Neural-network predictions for real and hypothetical materials

| compound | symmetry | theory | ρλ along the worst axis [×10⁻¹⁶ Ω m²] |
|---|---|---|---|
| orthorhombic Hf1 Ir2 Te1 | Pnma, No. 62 | ML-r2SCAN | 82 |
| rhombohedral Ag1 S2 Ti1 | R-3m, No. 166 | ML-r2SCAN | 29.6 |
| orthorhombic Ge2 La1 Mg3 Mn4 Os4 | Immm, No. 71 | ML-r2SCAN | 50.1 |
| orthorhombic Ca1 Co1 Ge2 Zn1 | Pnnm, No. 58 | ML-r2SCAN | 45.3 |
| orthorhombic Ba3 Pd4 Si4 | Immm, No. 71 | ML-r2SCAN | 45.0 |
| TmNi10Si2 | P4/nmm | ML-r2SCAN | 20.2 |
| orthorhombic Ag2 Sc5 Si1 | Pbam, No. 55 | ML-r2SCAN | 44.6 |
| Sr4Ti4N7 | P-42m | ML-r2SCAN | 119 |
| monoclinic Cu1 Mg2 N4 Ta1 | P2/m, No. 10 | ML-r2SCAN | 98 |
| Yb2CoSi2 | P-1 | ML-r2SCAN | 34.8 |
| orthorhombic As1 Ga2 Hf5 | Fmmm, No. 69 | ML-r2SCAN | 25.5 |
| triclinic Al3 Cu5 | P1, No. 1 | ML-r2SCAN | 14.3 |
| Cu2ZnAlO4 | I-4 | ML-r2SCAN | 150 |
| orthorhombic Pd1 Rh6 Ti5 | Immm, No. 71 | ML-r2SCAN | 30.4 |
| orthorhombic Au3 Ga5 Sr2 | Ibam, No. 72 | ML-r2SCAN | 21.5 |
| trigonal Al2 Hf2 Pd3 Ru1 | P3m1, No. 156 | ML-r2SCAN | 20.4 |
| orthorhombic As4 Cs2 Ge1 Zn3 | C222, No. 21 | ML-r2SCAN+rVV10 | 799 |
| rhombohedral Ir1 Si1 Sr2 | R3m, No. 160 | ML-r2SCAN+rVV10 | 52 |
| tetragonal Al1 Ge3 Ni4 Y2 | P-4m2, No. 115 | ML-r2SCAN | 19.0 |
| monoclinic Ba1 Bi7 In8 Sn2 | P2/m, No. 10 | ML-r2SCAN+rVV10 | 40.3 |
| tetragonal Cu1 Mg2 Si2 | P4/mbm, No. 127 | ML-r2SCAN | 19.1 |
| orthorhombic La5 O1 P4 | Immm, No. 71 | ML-r2SCAN | 55 |
| NbCu2 | P6/mmm | ML-r2SCAN | 27.3 |
| Sc5Mg4Zn2 | Pbam | ML-r2SCAN | 31.3 |
| orthorhombic Pt2 Ti2 Y1 | Cmcm, No. 63 | ML-r2SCAN | 35.1 |
| Ca4HfNb23Ge6Rh2 | Pmn21 | ML-r2SCAN | 41.3 |
| orthorhombic Sc1 Zn3 Zr1 | Cmcm, No. 63 | ML-r2SCAN | 36.4 |
| tetragonal Pd12 Re1 Sn3 | P4/mmm, No. 123 | ML-r2SCAN | 64 |
| monoclinic Cu1 In1 Te3 Zr1 | P21/m, No. 11 | ML-r2SCAN+rVV10 | 795 |
| Zr5PdBi3 | P63/mcm | ML-r2SCAN | 37.8 |
| orthorhombic Fe1 Mg2 Sc1 | Pnma, No. 62 | ML-r2SCAN | 34.2 |
| trigonal Ca2 Mg1 Sb1 Sr2 | P3m1, No. 156 | ML-r2SCAN | 80 |